Estimates for ideal, clean interfaces

compound & theory & work of separation [J/m²] \\
\hline
monoclinic Ni5Ge3(100) with a tetragonal Nb4N5(100) overlayer & surrogate r2SCAN+rVV10 & 2.58 \\